Estimates for ideal, clean interfaces

Im-3m Nb(110) on P6/mmm ThNi2(10-11)
functional: estimated r2SCAN+rVV10
work of separation: 3.33 J/m²

Pnma HfSi(210) on P6/mmm YCu5(10-10)
functional: estimated r2SCAN+rVV10
work of separation: 2.69 J/m²

rhombohedral Bi (011̄2) on top of tetragonal Hf₂Si (001)
functional: estimated r2SCAN+rVV10
work of separation: 2.66 J/m²

cubic HfN (100) on top of tetragonal PbClF (001)
functional: estimated r2SCAN+rVV10
remark: this method failed a lab check: work of separation
work of separation: 1.06 J/m²

Pm-3m CoGa(110) on P4/nmm BiOBr(001)
functional: estimated r2SCAN+rVV10
remark: this method failed a lab check: work of separation
work of separation: 0.29 J/m²

hexagonal MoP (101̄0) on top of β-Li₃Sb (110)
functional: estimated r2SCAN+rVV10
remark: this method failed a lab check: work of separation
work of separation: 1.45 J/m²

hexagonal Pm (0001) on top of ε-GaSe (0001)
functional: estimated r2SCAN+rVV10
remark: this method failed a lab check: work of separation
work of separation: 1.62 J/m²

face-centered cubic Ag (100) on top of monoclinic CuAl (112̄)
functional: estimated r2SCAN+rVV10
work of separation: 2.09 J/m²

hexagonal Hf (0001) on top of orthorhombic Nb₂B₃ (010)
functional: estimated r2SCAN+rVV10
work of separation: 4.24 J/m²

B2 NdCd (110) on top of bct In (110)
functional: estimated r2SCAN+rVV10
work of separation: 1.55 J/m²

D88 Ti₅Si₃ (0001) on top of tetragonal TiAl (101)
functional: estimated r2SCAN+rVV10
work of separation: 3.56 J/m²

hexagonal MnSb (101̄1) on top of face-centered cubic Pd (100)
functional: estimated r2SCAN+rVV10
work of separation: 3.35 J/m²

Pm-3m HoHg(110) on P6/mmm LaZn5(11-21)
functional: estimated r2SCAN+rVV10
work of separation: 2.19 J/m²

orthorhombic MoP₂ (021) on top of tetragonal TeO₂ (100)
functional: estimated r2SCAN+rVV10
remark: this method failed a lab check: work of separation
work of separation: 1.27 J/m²

P41212 SiO2(001) on Pm-3m RbCaF3(100)
functional: estimated r2SCAN+rVV10
work of separation: 1.39 J/m²

P-3m1 CaCd2Sb2(0001) on Pm-3m UO3(110)
functional: estimated r2SCAN+rVV10
work of separation: 0.56 J/m²